# Values estimated by a neural network

Compound  Functional  Remark  DC dielectric constant
amorphous Al83Si13Zr4 oxynitride with 62% N  ML-r2SCAN  a learned potential made the glass  10
amorphous (SiO$_{2}$)$_{0.802}$(Y$_{2}$O$_{3}$)$_{0.198}$  ML-r2SCAN  a learned potential made the glass  8
amorphous Si44Ca29Sr27 oxide  ML-r2SCAN  a learned potential made the glass  10
amorphous (Al$_{2}$O$_{3}$)$_{0.75}$(B$_{2}$O$_{3}$)$_{0.25}$  ML-r2SCAN  a learned potential made the glass  7.3
amorphous (Al$_{2}$O$_{3}$)$_{0.248}$(ZrO$_{2}$)$_{0.45}$(Y$_{2}$O$_{3}$)$_{0.225}$(B$_{2}$O$_{3}$)$_{0.078}$  ML-r2SCAN  a learned potential made the glass  16
amorphous Ag$_{50}$Ge$_{14}$Te$_{36}$  ML-r2SCAN  a learned potential made the glass  25
amorphous (In$_{2}$O$_{3}$)$_{0.394}$(Ga$_{2}$O$_{3}$)$_{0.181}$(SnO$_{2}$)$_{0.252}$(SiO$_{2}$)$_{0.173}$  ML-r2SCAN  a learned potential made the glass  13
amorphous (In$_{2}$O$_{3}$)$_{0.258}$(SnO$_{2}$)$_{0.453}$(SiO$_{2}$)$_{0.289}$  ML-r2SCAN  a learned potential made the glass  13
amorphous Si65Al22Ni13 oxynitride with 18% N  ML-r2SCAN  a learned potential made the glass  6.1
amorphous (SiO$_{2}$)$_{0.789}$(Al$_{2}$O$_{3}$)$_{0.143}$(SrO)$_{0.069}$  ML-r2SCAN  a learned potential made the glass  5.1
amorphous (ZnO)$_{0.564}$(Al$_{2}$O$_{3}$)$_{0.105}$(WO$_{3}$)$_{0.177}$(SnO$_{2}$)$_{0.155}$  ML-r2SCAN  a learned potential made the glass  13
amorphous B58Si42 oxide  ML-r2SCAN  a learned potential made the glass  3.6
amorphous In$_{81}$Bi$_{14}$S$_{5}$  ML-r2SCAN  a learned potential made the glass  27
amorphous Hf71La29 oxynitride with 35% N  ML-r2SCAN  a learned potential made the glass  24
amorphous (CaO)$_{0.5}$(ZnO)$_{0.5}$  ML-r2SCAN  a learned potential made the glass  13
amorphous Ge$_{21}$Si$_{24}$Te$_{35}$Se$_{20}$  ML-r2SCAN  a learned potential made the glass  13